Approximate values from a learned model for possibly hypothetical materials:

Task: estimate the ML-DFT-r2SCAN result for orthorhombic Ca3 Ga2 Ge3 (Pnma, orthorhombic).
Answer: resistivity times mean free path along worst axis 204 ×10⁻¹⁶ Ω m²

Task: estimate the ML-DFT-r2SCAN result for Sc2FeGaIn4 (Amm2).
Answer: resistivity times mean free path along worst axis 40.8 ×10⁻¹⁶ Ω m²

Q: What does ML-DFT-r2SCAN give for LaF5Al3 (P63/mmc)?
A: The resistivity times mean free path along worst axis is 249 ×10⁻¹⁶ Ω m².

Task: estimate the ML-DFT-r2SCAN result for rhombohedral Ga7 Li3 (R3̄m, rhombohedral).
Answer: resistivity times mean free path along worst axis 17.6 ×10⁻¹⁶ Ω m²

Q: What does ML-DFT-r2SCAN give for monoclinic Hf1 In2 N4 Ta1 (P2/m, monoclinic)?
A: The resistivity times mean free path along worst axis is 48.1 ×10⁻¹⁶ Ω m².

Q: What does ML-DFT-r2SCAN give for tetragonal Cu1 Ni2 Pd1 (P4/mmm, tetragonal)?
A: The resistivity times mean free path along worst axis is 8.4 ×10⁻¹⁶ Ω m².

Task: estimate the ML-DFT-r2SCAN result for Mn3Pd4Ag (Pmmm).
Answer: resistivity times mean free path along worst axis 30.0 ×10⁻¹⁶ Ω m²

Task: estimate the ML-DFT-r2SCAN result for orthorhombic N1 Pt1 Ta3 (Cmcm, orthorhombic).
Answer: resistivity times mean free path along worst axis 22.0 ×10⁻¹⁶ Ω m²

Task: estimate the ML-DFT-r2SCAN result for orthorhombic Cu1 Li3 Pd2 (Cmmm, orthorhombic).
Answer: resistivity times mean free path along worst axis 15.6 ×10⁻¹⁶ Ω m²

Task: estimate the ML-r2SCAN+rVV10 result for orthorhombic Cu1 Y4 (Cmce, orthorhombic).
Answer: resistivity times mean free path along worst axis 50.0 ×10⁻¹⁶ Ω m²

Task: estimate the ML-DFT-r2SCAN result for tetragonal Ag2 Ca1 La3 Rh2 (P4/mmm, tetragonal).
Answer: resistivity times mean free path along worst axis 22.9 ×10⁻¹⁶ Ω m²

Q: What does ML-DFT-r2SCAN give for orthorhombic In1 Ni1 Rh8 Y2 (Amm2, orthorhombic)?
A: The resistivity times mean free path along worst axis is 18.7 ×10⁻¹⁶ Ω m².

Task: estimate the ML-DFT-r2SCAN result for ZrRh2Ag (P4/mmm).
Answer: resistivity times mean free path along worst axis 13.6 ×10⁻¹⁶ Ω m²

Task: estimate the ML-DFT-r2SCAN result for Y10Co2Ge6C3 (C2/m).
Answer: resistivity times mean free path along worst axis 125 ×10⁻¹⁶ Ω m²

Task: estimate the ML-DFT-r2SCAN result for tetragonal Hf1 N1 Nb1 Zr2 (P4/mmm, tetragonal).
Answer: resistivity times mean free path along worst axis 12.6 ×10⁻¹⁶ Ω m²

Task: estimate the ML-DFT-r2SCAN result for tetragonal La4 Sb1 Si2 (I4̄2d, tetragonal).
Answer: resistivity times mean free path along worst axis 42.6 ×10⁻¹⁶ Ω m²

Task: estimate the ML-DFT-r2SCAN result for HfEr2Pd4Sb4 (Pm).
Answer: resistivity times mean free path along worst axis 122 ×10⁻¹⁶ Ω m²

Task: estimate the ML-DFT-r2SCAN result for orthorhombic Al3 Ba1 (Cmmm, orthorhombic).
Answer: resistivity times mean free path along worst axis 33.3 ×10⁻¹⁶ Ω m²

Q: What does ML-DFT-r2SCAN give for Ti3AuN (C2/m)?
A: The resistivity times mean free path along worst axis is 33.6 ×10⁻¹⁶ Ω m².

Q: What does ML-DFT-r2SCAN give for orthorhombic Ga1 Mn3 Zn3 (Imm2, orthorhombic)?
A: The resistivity times mean free path along worst axis is 30.4 ×10⁻¹⁶ Ω m².

Q: What does ML-DFT-r2SCAN give for Sr2Zn3Zr2 (C2/m)?
A: The resistivity times mean free path along worst axis is 65 ×10⁻¹⁶ Ω m².

Task: estimate the ML-DFT-r2SCAN result for orthorhombic Ca1 Mn1 Pd5 Zn1 (Pmmn, orthorhombic).
Answer: resistivity times mean free path along worst axis 27.8 ×10⁻¹⁶ Ω m²

Task: estimate the ML-DFT-r2SCAN result for triclinic Au4 Ga1 Pt2 Sb1 (P1, triclinic).
Answer: resistivity times mean free path along worst axis 22.8 ×10⁻¹⁶ Ω m²

Task: estimate the ML-DFT-r2SCAN result for Sr8Mg10Al2ZnRh2 (P4/mmm).
Answer: resistivity times mean free path along worst axis 37.0 ×10⁻¹⁶ Ω m²